Within ML-r²SCAN+rVV10, an Ag$_5$SbS$_4$(111) slab (space group Cmc2$_1$, orthorhombic) is found to have a γ$_{surf}$ of 0.46 J m-2. In2UMoO8 (space group Cmmm) was studied in ML-r²SCAN+U, where its effective mass of a hole (m*$_h$) equals 5.1 mₑ. ZnCN$_2$ (space group P6$_3$/mmc, hexagonal) was studied in ML-r2SCAN, where its low-frequency dielectric constant equals 15.2. Within ML-r²SCAN+rVV10, the 1L PtTe$_2$/IrTe$_2$ interface is found to have a rigid work of separation of 0.53 J m-2. Sr3LaO4 (space group P4/nmm) was studied in ML-HSE06, where its predicted bandgap energy equals 0.00 eV. GaCuHBr$_3$ (space group P1, triclinic) was studied in ML-r²SCAN+rVV10, where its effective mass of a hole (m*$_h$) equals 4.7 mₑ. Pt$_6$FeO$_{13}$ (space group P$\bar{1}$, triclinic) was studied in ML-r²SCAN+U (remark: without LO-TO splitting), where its ω$_{max}$(Γ) equals 704 cm⁻¹. Within ML-HSE06+SOC, the In$_x$Al$_{1-x}$Sb (x = 0.1875)/In$_{0.4375}$Al$_{0.3125}$Ga$_{0.25}$As$_{0.0625}$Sb$_{0.9375}$ interface, pseudomorphic on InP(001) (remark: this method failed a lab check) is found to have a conduction band offset of In$_{0.4375}$Al$_{0.3125}$Ga$_{0.25}$As$_{0.0625}$Sb$_{0.9375}$ with respect to In$_{0.1875}$Al$_{0.8125}$Sb of -0.06 eV. Within ML-r²SCAN+rVV10, a neutral missing Sb atom (v$_{Sb}$) in C$_4$H$_{20}$CdN$_4$Sb$_2$ (space group C2/c, monoclinic) (antimony-rich environment) is found to have an energy of formation of 1.11 eV. Within ML-r2SCAN, Ga$_3$Rh$_8$Mn$_4$Si (space group R$\bar{3}$m, rhombohedral) is found to have a predicted bandgap energy of 0.00 eV. Within ML-r2SCAN, an IrTa(01$\bar{1}$2) slab (space group R$\bar{3}$m, rhombohedral) is found to have a meta-GGA (r2SCAN) adsorption energy for *H of -0.91 eV. a NbTa$_{15}$(010) slab (space group Cmmm, orthorhombic) was studied in ML-r2SCAN, where its E$_{vac}$ − E$_F$ equals 4.84 eV. Within ML-r²SCAN with HSE06 band edges, CrB on F-terminated diamond(001) (remark: this method failed a lab check) is found to have a Schottky barrier height for electrons of 1.39 eV. a LaPt$_2$/InGaAs$_2$(110) stack was studied in ML-r2SCAN, where its interface energy equals 0.18 J m-2. Within ML-r²SCAN+rVV10 with HSE06 band edges, Au at the In position (Au$_{In}$) in InSbS$_3$ (space group Pnma, orthorhombic) (remark: further charges may be stable) is found to have a (0/-) CTL above the VBM of 1.37 eV. a V$_3$Pt/InAlP$_2$(001) stack was studied in ML-r²SCAN with HSE06 band edges (remark: this method failed a lab check), where its Schottky barrier height for electrons equals 1.07 eV.